Machine-learning estimates for real and hypothetical materials (not simulated directly):

Task: estimate the ML-DFT-r2SCAN result for Zr3WOs3 (space group No. 148).
Answer: ωp 2.83 eV

Q: What does ML-DFT-r2SCAN give for La3Cu3Sb4 (space group No. 220)?
A: The αV/3 at 300 K is 13.9 ppm/K.

Q: What does ML-DFT-r2SCAN give for the point defect V(O)^{0} in rutile IrO2 (oxygen chemical potential at its upper limit)?
A: The energy of formation is 3.97 eV.

Q: What does ML-HSE06+SOC give for the In0.375Ga0.625As0.4375P0.5625–AlAs heterointerface, coherently strained to (001)-oriented InP (remark: this method failed a lab check)?
A: The conduction band lineup (AlAs measured from In0.375Ga0.625As0.4375P0.5625) is 0.32 eV.

Q: What does ML-DFT-HSE06 give for LaYSc2O6 (space group No. 31)?
A: The ion-clamped dielectric constant is 4.19.

Q: What does ML-DFT-r2SCAN give for IrZn2Ge (space group No. 194)?
A: The shear modulus of elasticity is 59 GPa.

Q: What does ML-r²SCAN+U give for Ba2V3S4O6 (space group P63)?
A: The conduction-band effective mass is 8.9 m_e.

Q: What does ML-DFT-r2SCAN give for Ti4Nb2C3P3 (space group C2/c)?
A: The ωp is 3.14 eV.

Task: estimate the ML-DFT-r2SCAN result for the point defect V(Zr)^{0} in Sr3ZrTi2O9 (space group No. 164) (zirconium chemical potential at its upper limit).
Answer: energy of formation 14.76 eV

Task: estimate the ML-DFT-r2SCAN result for CdScIO6 (space group No. 163).
Answer: estimated Eg 2.66 eV

Q: What does ML-r²SCAN+rVV10 give for Ge0.43Hf0.36Sb0.21 glass (remark: a learned potential made the glass)?
A: The mass density is 9.40 g cm⁻³.

Q: What does ML-DFT-r2SCAN give for the ScIr/CdS(10-10) metal-semiconductor junction?
A: The γ_int is -0.22 J m⁻².

Q: What does ML-DFT-r2SCAN give for SrTlZnF7 (space group No. 9) (for T = 300 K)?
A: The isotopically pure κph is 1.02 W m⁻¹ K⁻¹.

Task: estimate the ML-DFT-r2SCAN result for a (10-12)-oriented surface of Sc7P3 (space group No. 186).
Answer: surface formation energy 1.35 J m⁻²

Task: estimate the ML-r²SCAN+rVV10 result for a film of Ni(001) on OsB2(110) (remark: this method failed a lab check).
Answer: separation work 4.57 J m⁻²

Task: estimate the ML-r²SCAN with HSE06's shift result for Si0.38Al0.32Ti0.3O1.84 glass (remark: a learned potential made the glass; this method failed a lab check).
Answer: estimated optical band gap (Tauc) 4.47 eV